Estimated by a model fitted to DFT

ML-r2SCAN+rVV10 gives an Ir₃Ge₇(110)/tetragonal MoO₂(101) junction a W_sep of 1.61 J/m^2. ML-r2SCAN+rVV10 gives Fm-3m Co2FeAl(110) on I-42d ZnSiAs2(101) (remark: this method failed a lab check: work of separation) a W_sep of 1.78 J/m^2. ML-r2SCAN+rVV10 predicts that a TiTe₂(0001)/Nb₃Pt(111) junction has a W_sep of 2.18 J/m^2. ML-r2SCAN+rVV10 predicts that a Hf₂Te(001)/α-W(110) junction has a W_sep of 2.5 J/m^2. ML-r2SCAN+rVV10 predicts that a Ni₂Si(100)/CsO(011) junction (remark: this method failed a lab check: work of separation) has a W_sep of 0.6 J/m^2. ML-r2SCAN+rVV10 predicts that a Sb(0001)/BaAl₂O₄(0001) junction (remark: this method failed a lab check: work of separation) has a W_sep of 0.45 J/m^2. ML-r2SCAN+rVV10 gives a Ti₂AlC(0001)/orthorhombic BiVO₄(010) junction (remark: this method failed a lab check: work of separation) a W_sep of 3.64 J/m^2. ML-r2SCAN+rVV10 predicts that NiAl(110) on LaPO4(001) (monazite structure) (remark: this method failed a lab check: a work of adhesion's change between two substrates) has a W_sep of 0.75 J/m^2. ML-r2SCAN+rVV10 gives Os(0001)/baddeleyite-structured HfO₂(111) (remark: this method failed a lab check: a work of adhesion's change between two substrates) a W_sep of 1.54 J/m^2. ML-r2SCAN+rVV10 gives a Hf₃AlN(010)/Na₂Te(111) junction (remark: this method failed a lab check: work of separation) a W_sep of 1.03 J/m^2. ML-r2SCAN+rVV10 predicts that a ScRh₃(110)/RbLaS₂(101̄1) junction (remark: this method failed a lab check: work of separation) has a W_sep of 1.22 J/m^2. ML-r2SCAN+rVV10 predicts that a Ti₂O₃(011̄2)/Nb₃Si(100) junction has a W_sep of 3.21 J/m^2. ML-r2SCAN+rVV10 gives a BaPd(010)/Zr₅Al₃C(101̄0) junction a W_sep of 1.61 J/m^2. ML-r2SCAN+rVV10 predicts that Pnma NiGe(011) on Fm-3m ScSb(100) has a W_sep of 1.17 J/m^2. ML-r2SCAN+rVV10 gives Bi(0001)/BaO(001) (remark: this method failed a lab check: a work of adhesion's change between two substrates) a W_sep of 0.39 J/m^2. ML-r2SCAN+rVV10 gives Fe(110)/ZnTiO₃(0001) (remark: this method failed a lab check: a work of adhesion's change between two substrates) a W_sep of 1.38 J/m^2. ML-r2SCAN+rVV10 gives a V₂AlC(0001)/Be(0001) junction a W_sep of 4.47 J/m^2. ML-r2SCAN+rVV10 gives a Cr₂AlC(101̄0)/PbS(100) junction (remark: this method failed a lab check: work of separation) a W_sep of 0.95 J/m^2. ML-r2SCAN+rVV10 gives a ZnSe(110)/BiTaO₄(010) junction a W_sep of 0.37 J/m^2. ML-r2SCAN+rVV10 predicts that a ZrGeO₄(001)/K₂PtCl₆(100) junction has a W_sep of 0.26 J/m^2. ML-r2SCAN+rVV10 gives a RbMnF₃(100)/RbGeI₃(100) junction a W_sep of 0.39 J/m^2. ML-r2SCAN+rVV10 gives P6/mmm TaB2(10-11) on I41/amd YSi2(001) a W_sep of 2.47 J/m^2. ML-r2SCAN+rVV10 predicts that a PtCoO₂(011̄2)/Si(111) junction (remark: this method failed a lab check: work of separation) has a W_sep of 2.59 J/m^2. ML-r2SCAN+rVV10 predicts that Ce(111)/TaC(110) (remark: this method has passed no lab check, and failed one on pairs that react) has a W_sep of 4.55 J/m^2. ML-r2SCAN+rVV10 predicts that an Ir₂Si(001)/TiAl₃(001) junction has a W_sep of 4.43 J/m^2. ML-r2SCAN+rVV10 gives a TaB(001)/Ti₈C₅(011̄2) junction a W_sep of 4.2 J/m^2. ML-r2SCAN+rVV10 predicts that Pm-3m ZrRu(110) on R3m NiS(10-11) has a W_sep of 3.1 J/m^2. ML-r2SCAN+rVV10 gives a Mo₂N(101)/Na(110) junction a W_sep of 1.36 J/m^2. ML-r2SCAN+rVV10 gives a rhombohedral LaAlO₃(011̄2)/CaO(100) junction a W_sep of 0.81 J/m^2. ML-r2SCAN+rVV10 gives a PtAl(100)/Mo₂N(101) junction a W_sep of 3.67 J/m^2. ML-r2SCAN+rVV10 predicts that a Pt₂Si(112)/YIr₂(100) junction has a W_sep of 3.75 J/m^2. ML-r2SCAN+rVV10 predicts that Fd-3m LuRh2(110) on P-62m TaN(10-11) has a W_sep of 3.56 J/m^2.